{"compound": "amorphous Se-Sb-Ge-Te (21 at.% Sb, 8 at.% Ge and 8 at.% Te, balance Se)", "method": "ML-r²SCAN+rVV10", "remark": "a learned potential made the glass", "Young's modulus [GPa]": 17.6}
{"compound": "amorphous Ni83Ta17 oxide", "method": "ML-r²SCAN+rVV10", "remark": "a learned potential made the glass", "Young's modulus [GPa]": 105}
{"compound": "amorphous Si-C-O-N (11 at.% C, 8 at.% O and 5 at.% N, balance Si, ρ = 2.174 g/cm³)", "method": "ML-r²SCAN+rVV10", "remark": "a learned potential made the glass", "Young's modulus [GPa]": 107}
{"compound": "amorphous La74Sc26 oxynitride with 50% N", "method": "ML-r²SCAN+rVV10", "remark": "a learned potential made the glass", "Young's modulus [GPa]": 77}
{"compound": "amorphous As-Se-Te-Ti (26 at.% Se, 25 at.% Te and 14 at.% Ti, balance As)", "method": "ML-r²SCAN+rVV10", "remark": "a learned potential made the glass", "Young's modulus [GPa]": 23.5}
{"compound": "amorphous Nb84Y16 oxynitride with 33% N", "method": "ML-r²SCAN+rVV10", "remark": "a learned potential made the glass", "Young's modulus [GPa]": 117}
{"compound": "amorphous zirconium hafnium aluminum oxide (Zr0.59Hf0.25Al0.16O1.92)", "method": "ML-r²SCAN+rVV10", "remark": "a learned potential made the glass", "Young's modulus [GPa]": 144}
{"compound": "amorphous titanium gallium oxide (Ti0.75Ga0.25O1.875)", "method": "ML-r²SCAN+rVV10", "remark": "a learned potential made the glass", "Young's modulus [GPa]": 121}
{"compound": "amorphous Te-Ag-Ge (25 at.% Ag and 6 at.% Ge, balance Te)", "method": "ML-r²SCAN+rVV10", "remark": "a learned potential made the glass", "Young's modulus [GPa]": 30.7}
{"compound": "amorphous Sb29As18Se53", "method": "ML-r²SCAN+rVV10", "remark": "a learned potential made the glass", "Young's modulus [GPa]": 18.6}
{"compound": "amorphous tin tantalum silicon oxide (Sn0.56Ta0.26Si0.18O2.13)", "method": "ML-r²SCAN+rVV10", "remark": "a learned potential made the glass", "Young's modulus [GPa]": 101}
{"compound": "amorphous Ta26.9Hf7.1O35N31", "method": "ML-r²SCAN+rVV10", "remark": "a learned potential made the glass", "Young's modulus [GPa]": 148}